ML estimates for real and hypothetical materials:

At the ML-HSE06 level, the W vacancy in Li7LuAtWN5 in No. 15 (remark: further charges may be stable) shows an acceptor level (0/−1) above Ev of 2.59 eV.
According to ML-HSE06, a Li atom occupying a Cd lattice site in HgCdTeSe in No. 160 (remark: further charges may be stable) has an acceptor level (0/−1) above Ev of 0.02 eV.
According to ML-HSE06, antisite Ge on the Nb sublattice in KGeNbO5 in No. 15 (remark: further charges may be stable) has an acceptor level (0/−1) above Ev of 1.20 eV.
At the ML-r2SCAN+rVV10 with HSE06 band edges level, the I vacancy in Rb3OI in No. 221 (remark: further charges may be stable) shows an acceptor level (0/−1) above Ev of 1.84 eV.
At the ML-HSE06 level, a Sb atom occupying a Sn lattice site in SnS2 (stannic sulfide) in No. 186 (remark: further charges may be stable) shows an acceptor level (0/−1) above Ev of 1.83 eV.
At the ML-HSE06 level, Zn on Sb's site in Ba2ZnSb2 in Ibam (remark: further charges may be stable) shows an acceptor level (0/−1) above Ev of 0.68 eV.
At the ML-DD-RSH-CAM level, a K atom occupying a Ba lattice site in BaAgSeF in No. 129 (remark: further charges may be stable) shows an acceptor level (0/−1) above Ev of 0.11 eV.
At the ML-HSE06 level, a C atom occupying an As lattice site in Ac6AsP5 in No. 127 (remark: further charges may be stable) shows an acceptor level (0/−1) above Ev of 0.25 eV.
At the ML-HSE06 level, Mg vacancy in Mg16TeSe8S7 in I-42m (remark: further charges may be stable) shows an acceptor level (0/−1) above Ev of 1.45 eV.
According to ML-HSE06, a Pb atom occupying a Bi lattice site in mullite-type Bi2Al4O9 (remark: further charges may be stable) has an acceptor level (0/−1) above Ev of 1.07 eV.
According to ML-r2SCAN+rVV10 with HSE06 band edges, F on S's site in AgAuS in Fdd2 (remark: further charges may be stable) has an acceptor level (0/−1) above Ev of 0.93 eV.
According to ML-r2SCAN with HSE06 band edges, a P atom occupying a Ge lattice site in RuGe in No. 198 (remark: further charges may be stable) has an acceptor level (0/−1) above Ev of 0.59 eV.